Zn5Co19O32 (R3m, rhombohedral)
functional: ML-r2SCAN+U
formation energy: -1.35 eV/atom

MgNb6Al3C8 (Pm, monoclinic)
functional: ML-r²SCAN
shear modulus: 150 GPa

a-Al0.9Hf0.1O1.55/4H-SiC gate stack
functional: ML-r2SCAN with hybrid band edges
remark: a learned potential made the glass; this method failed a lab check
electron barrier: 1.06 eV

monolayer BiOCl on a Co (0001) electrode
functional: ML-r2SCAN+rVV10
unrelaxed work of separation: 0.46 J/m²

InAg(110) slab (Pm-3m, cubic)
functional: ML-r²SCAN
surface energy: 0.48 J/m2

Rb4Sn2Te7 (Pm, monoclinic)
functional: ML-HSE
electronic permittivity: 5.73

K3Ca2F7 (I4/mmm, tetragonal)
functional: ML-r²SCAN
remark: without LO-TO splitting
highest zone-center phonon: 457 cm-1

Ni3Al on amorphous ZrO2
functional: ML-r²SCAN
remark: a learned potential made the glass
unrelaxed work of separation: 2.04 J/m²

La (P63/mmc), dilute Al solute
functional: ML-r²SCAN
heat of solution from its element: -0.65 eV

B0.32Si0.32Al0.2Ge0.16O1.74 glass
functional: ML-r2SCAN+rVV10
remark: a learned potential made the glass
density: 2.48 g/cm³

silver gallium diselenide (P-4m2, tetragonal)
functional: ML-r2SCAN+rVV10
electron effective mass: 0.085 m_e

KNa5(C2O4)3 (P-1, triclinic)
functional: ML-HSE
electronic permittivity: 2.22

Ti6Co5Pt (Amm2)
functional: ML-r²SCAN
shear modulus: 69 GPa

BiAlO3 (R3c), O migration by the interstitial mechanism, path: the easiest
functional: ML-HSE06 on a learned potential's paths
migration barrier: 0.58 eV

junction between SrZr0.5Ti0.5O3 and LaScO3 (substrate: PbHfO3(001))
functional: an ML model of a dielectric-dependent hybrid + SOC
remark: this method failed a lab check
electron barrier from the first layer into the second: 1.69 eV

Ga2Si2O7(001) slab (C2/m, monoclinic), from the bulk band edges
functional: ML-r²SCAN
ionization potential: 9.07 eV

Rb3Ca2UO6(31-2) slab (C2/m, monoclinic), from the bulk band edges
functional: ML-HSE
ionization potential: 3.38 eV

In8As7P (F-43m, cubic), Mg-for-In substitution (Mg_In)
functional: ML-r2SCAN+rVV10 with HSE06 band edges
remark: further charges may be stable
transition level above valence band (0/-1): 0.03 eV

Rb2NaCo(CN)6 (P21/c)
functional: ML-r²SCAN
remark: without LO-TO splitting
highest zone-center phonon: 2259 cm-1

Ge33Se45Te22 glass
functional: ML-r2SCAN with HSE06's shift
remark: a learned potential made the glass; this method failed a lab check
estimated Tauc gap: 1.01 eV

Pt (111) bonded to Al2SiO5 (001) (andalusite structure)
functional: ML-r2SCAN+rVV10 with HSE06 band edges
electron barrier: 4.39 eV

LuN (Fm-3m)
functional: ML-r2SCAN+rVV10
formation energy: -2.13 eV/atom

cadmium chloride hydroxide (P63mc, hexagonal)
functional: ML-r²SCAN
mean lattice thermal conductivity with one isotope of each element at 300 K by the Boltzmann equation in r2SCAN: 3.11 W/(m K)

K2Ac2Zr3O10 (F222)
functional: ML-DD-r2SCANH with spin-orbit coupling
estimated band gap: 5.97 eV